{"formula": "TiGe2N4", "sg": "Pcca", "xc": "ML-r²SCAN", "mean electron effective mass [electron masses]": 0.8}
{"formula": "SrLa2Se4", "sg": "Pnma", "xc": "ML-r2SCAN+rVV10", "mean electron effective mass [electron masses]": 0.6}
{"formula": "Sr2CoMnSi2O10", "sg": "P2_1/c", "xc": "ML-r²SCAN", "mean electron effective mass [electron masses]": 6}
{"formula": "C11H9F2NO2", "sg": "P-1", "xc": "ML-r2SCAN+rVV10", "mean electron effective mass [electron masses]": 7}
{"formula": "Na2AgSb3F18", "sg": "P2/m", "xc": "ML-r²SCAN", "mean electron effective mass [electron masses]": 0.8}
{"formula": "LaZnInS3", "sg": "Pnma", "xc": "ML-r2SCAN+rVV10", "mean electron effective mass [electron masses]": 0.8}
{"formula": "CsGdTeSe", "sg": "P6_3mc", "xc": "ML-r2SCAN+rVV10", "mean electron effective mass [electron masses]": 0.6}
{"formula": "TiMnV4O12", "sg": "I4/mmm", "xc": "ML-r2SCAN+U", "mean electron effective mass [electron masses]": 3}
{"formula": "Li2CeYTe4", "sg": "P2/m", "xc": "ML-r2SCAN+rVV10", "mean electron effective mass [electron masses]": 0.6}
{"formula": "BaCaTiO4", "sg": "P21/c", "xc": "ML-r²SCAN", "mean electron effective mass [electron masses]": 1.7}
{"formula": "Sr9In7AsO22", "sg": "P-1", "xc": "ML-HSE06 with spin-orbit coupling where it matters, over all directions", "mean electron effective mass [electron masses]": 0.4}
{"formula": "Ca12Mn3InTe15Se", "sg": "I-4", "xc": "ML-r2SCAN+rVV10", "mean electron effective mass [electron masses]": 1.1}
{"formula": "Sr3Sc2WO9", "sg": "P-3m1", "xc": "ML-r²SCAN", "mean electron effective mass [electron masses]": 1.1}
{"formula": "Mg3Ge4O11", "sg": "P-1", "xc": "ML-r²SCAN", "mean electron effective mass [electron masses]": 0.4}
{"formula": "Cs2Li2PaS4", "sg": "C2/m", "xc": "ML-r2SCAN+rVV10", "mean electron effective mass [electron masses]": 5}
{"formula": "Rh(BF4)2", "sg": "C2/m", "xc": "ML-r²SCAN", "mean electron effective mass [electron masses]": 18}